Approximate values from a learned model for possibly hypothetical materials:

Calculations on K2IF in P-421m, no. 113 with ML-r²SCAN+rVV10 yield a K_0 of 18.9 GPa.